Estimates, from a fitted model

Columns: ML-estimated refractive index n; ML-estimated volume per atom [Å³]; ML-estimated dielectric constant
Mn3Sc2(SiO4)3: 1.9 10.89 12.6
SrMnSeO6: 2.0 12.65 11.0
Cs3Ag2Au5F20: 1.7 17.80 5.2
Dy2Hf1.4Sn0.6O7: 2.0 12.90 21.6
RbLi2Pb2F7: 1.7 14.80 22.0
NCl4CuF3: 1.7 20.1 4.39
Y3Sc5O12 (Ia-3d, #230): 2.0 12.53 15.8
Sm1.95Bi0.05Ir2O7: 2.4 12.34 16.2